{"compound": "Gd2HfO10Rh2Ti", "space_group": "C2", "method": "ML-r2SCAN+U", "predicted SOC-corrected band gap [eV]": 1.60}
{"compound": "Ca2FeIr3", "space_group": "P6_3/mmc", "method": "ML-DFT (r2SCAN)", "predicted SOC-corrected band gap [eV]": 0.00}
{"compound": "Bi3Te6Y", "space_group": "P2_1/m", "method": "ML-r2SCAN+rVV10", "predicted SOC-corrected band gap [eV]": 0.19}
{"compound": "OS3Te4Y8", "space_group": "R-3m", "method": "ML-r2SCAN+rVV10", "predicted SOC-corrected band gap [eV]": 0.00}